Surrogate-model predictions

Calculations on the Y_Zn-Mn_i pair in InGaZnO4 (P2/m) (an ordered alloy) with estimated HSE06 yield an energy released by the reaction Y_Zn(+1) + Mn_i(0) → Y_Zn–Mn_i(+1) of 0.14 eV.
Calculations on Ca substituting for Y and interstitial K side by side in cubic Y2O3 (Ia-3) with ML-HSE06 yield an association energy for Ca_Y(0) + K_i(+1) → Ca_Y–K_i(+1) of 0.29 eV.
Calculations on the 1NN complex of a single Mo atom replacing Ga with an extra Be atom between lattice sites in zinc-blende GaAs with surrogate HSE06 (remark: shallow levels aren't counted) yield a E(0/-1) − E_VBM of 1.26 eV.
Calculations on a Si_Ge substitution next to a Fe_i interstitial in diamond-cubic Ge (Fd-3m) with ML-HSE06 yield a binding energy (positive if they attract) (Si_Ge(0) + Fe_i(0) → Si_Ge–Fe_i(0)) of 0.09 eV.
With ML-HSE06, we obtain for interstitial Zr directly beside Ni at an interstitial site in monoclinic ZrO2 a defect-pair binding energy for Ni_i(0) + Zr_i(+3) → Ni_i–Zr_i(+3) of 0.48 eV.
Calculations on chlorine substituting for carbon next to a lithium interstitial in zinc-blende SiC with surrogate HSE06 (remark: shallow levels aren't counted) yield a transition level above valence band (+4/+3) of 0.77 eV.
Calculations on P_int, q = -1 in BeO (P63mc) (wurtzite) with estimated r2SCAN yield an activation energy for migration of 1.51 eV.
With ML-predicted HSE06, we obtain for the C_Si-Re_Si complex in c-Si a binding energy evaluated at the valence band's top of -0.26 eV.